ML estimates for materials that may not exist (not first-principles results)

Ta–Co–W metallic glass (69 at.% Ta, 16 at.% Co and 15 at.% W) was studied in ML-r2SCAN (remark: a learned potential made the glass), where its formation energy equals 0.14 eV/atom.
alumina covered by Zn3Ti was studied in ML-r2SCAN (remark: a learned potential made the glass; this method failed a lab check), where its effective work function equals 3.82 eV.